Surrogate-model predictions

| crystal | functional | remark | result |
|---|---|---|---|
| K(110)/LaMg<sub>2</sub>(110) stack | surrogate r²SCAN+rVV10 | - | work per unit area to separate the interface into two free surfaces 0.64 J/m² |
| Fd-3m Bi2Ru2O7(111) on Fm-3m LiCl(100) | surrogate r²SCAN+rVV10 | this method failed a lab check: work of separation | work per unit area to separate the interface into two free surfaces 0.41 J/m² |
| Im-3m Nb(110) on Fm-3m Na2O(111) | surrogate r²SCAN+rVV10 | this method failed a lab check: work of separation | work per unit area to separate the interface into two free surfaces 0.42 J/m² |
| Co<sub>2</sub>Al<sub>9</sub>(001)/α-W(100) stack | surrogate r²SCAN+rVV10 | - | work per unit area to separate the interface into two free surfaces 5.21 J/m² |
| Fd-3m Si(100) on R-3m Ca2PI(10-14) | surrogate r²SCAN+rVV10 | - | work per unit area to separate the interface into two free surfaces 1.09 J/m² |
| Ta<sub>2</sub>Se<sub>3</sub>(10-1)/Sb<sub>2</sub>Se<sub>3</sub>(100) stack | surrogate r²SCAN+rVV10 | this method failed a lab check: work of separation | work per unit area to separate the interface into two free surfaces 0.27 J/m² |
| Nb(110)/Sr<sub>2</sub>TiO<sub>4</sub>(001) stack | surrogate r²SCAN+rVV10 | this method failed a lab check: work of separation | work per unit area to separate the interface into two free surfaces 1.57 J/m² |
| Pm-3m TaIr3(100) on P4/nmm BaHCl(101) | surrogate r²SCAN+rVV10 | this method failed a lab check: work of separation | work per unit area to separate the interface into two free surfaces 1.45 J/m² |
| SrIn<sub>2</sub>O<sub>4</sub>(100)/Bi<sub>2</sub>O<sub>2</sub>Se(112) stack | surrogate r²SCAN+rVV10 | - | work per unit area to separate the interface into two free surfaces 1.54 J/m² |
| Fm-3m Ca(111) on F-43m CdTe(100) | surrogate r²SCAN+rVV10 | this method failed a lab check: work of separation | work per unit area to separate the interface into two free surfaces 1.45 J/m² |
| WC(10-10)/Al(110) stack | surrogate r²SCAN+rVV10 | - | work per unit area to separate the interface into two free surfaces 3.63 J/m² |
| Pm-3n Nb3Au(100) on I-42d CaGeN2(001) | surrogate r²SCAN+rVV10 | this method failed a lab check: work of separation | work per unit area to separate the interface into two free surfaces 3.94 J/m² |
| Hf(0001) on top of WC-terminated W<sub>2</sub>C(110) | surrogate r²SCAN+rVV10 | this method has passed no lab check, and failed one on pairs that react | reversible work per unit area to separate the interface into two free surfaces 5.26 J/m² |
| TiH<sub>2</sub>(101)/TaTe<sub>2</sub>(20-1) stack | surrogate r²SCAN+rVV10 | - | work per unit area to separate the interface into two free surfaces 0.7 J/m² |
| LaB<sub>6</sub>(111)/NbSe<sub>2</sub>(0001) stack | surrogate r²SCAN+rVV10 | - | work per unit area to separate the interface into two free surfaces 0.87 J/m² |
| MnIr(112)/YAg(100) stack | surrogate r²SCAN+rVV10 | - | work per unit area to separate the interface into two free surfaces 3.64 J/m² |
| Pr(0001)/AgInO<sub>2</sub>(11-20) stack | surrogate r²SCAN+rVV10 | this method failed a lab check: work of separation | work per unit area to separate the interface into two free surfaces 2.82 J/m² |
| PbSb<sub>2</sub>O<sub>6</sub>(10-11)/BaI<sub>2</sub>(101) stack | surrogate r²SCAN+rVV10 | - | work per unit area to separate the interface into two free surfaces 0.66 J/m² |
| Pb(100)/PtSi(100) stack | surrogate r²SCAN+rVV10 | - | work per unit area to separate the interface into two free surfaces 1.76 J/m² |
| Pbcn Mo2C(101) on Fm-3m DyH2(111) | surrogate r²SCAN+rVV10 | - | work per unit area to separate the interface into two free surfaces 2.83 J/m² |
| WP<sub>2</sub>(010)/TeO<sub>3</sub>(10-11) stack | surrogate r²SCAN+rVV10 | this method failed a lab check: work of separation | work per unit area to separate the interface into two free surfaces 3.42 J/m² |
| TaMoN(001)/AuI(001) stack | surrogate r²SCAN+rVV10 | this method failed a lab check: work of separation | work per unit area to separate the interface into two free surfaces 0.65 J/m² |
| Tl(0001) on Si-ended Mo3Si(110) (A15 structure) | surrogate r²SCAN+rVV10 | this method has passed no lab check, and failed one on pairs that react | reversible work per unit area to separate the interface into two free surfaces 1.32 J/m² |
| Pm-3m Ba3SnO(110) on Fd-3m Bi2Sn2O7(110) | surrogate r²SCAN+rVV10 | this method failed a lab check: work of separation | work per unit area to separate the interface into two free surfaces 1.2 J/m² |
| Co(0001) on top of VN(110) | surrogate r²SCAN+rVV10 | this method has passed no lab check, and failed one on pairs that react | reversible work per unit area to separate the interface into two free surfaces 3.73 J/m² |
| NaNO<sub>3</sub>(10-14)/Ba<sub>3</sub>SiO<sub>5</sub>(112) stack | surrogate r²SCAN+rVV10 | - | work per unit area to separate the interface into two free surfaces 0.37 J/m² |
| Ir(110)/LaGaO<sub>3</sub>(001) stack | surrogate r²SCAN+rVV10 | this method failed a lab check: work of separation | work per unit area to separate the interface into two free surfaces 2.17 J/m² |
| ScPtSb(110)/MgBe<sub>2</sub>N<sub>2</sub>(0001) stack | surrogate r²SCAN+rVV10 | - | work per unit area to separate the interface into two free surfaces 0.65 J/m² |
| Ir<sub>3</sub>Si(001)/Sr<sub>4</sub>As<sub>2</sub>O(001) stack | surrogate r²SCAN+rVV10 | this method failed a lab check: work of separation | work per unit area to separate the interface into two free surfaces 1.99 J/m² |
| Pm-3m Ti3InN(100) on F-43m BP(100) | surrogate r²SCAN+rVV10 | this method failed a lab check: work of separation | work per unit area to separate the interface into two free surfaces 3.69 J/m² |
| LaTe(100)/MnF<sub>2</sub>(100) stack | surrogate r²SCAN+rVV10 | this method failed a lab check: work of separation | work per unit area to separate the interface into two free surfaces 1.07 J/m² |
| PtGe<sub>2</sub>(110)/CdTe(100) stack | surrogate r²SCAN+rVV10 | this method failed a lab check: work of separation | work per unit area to separate the interface into two free surfaces 0.51 J/m² |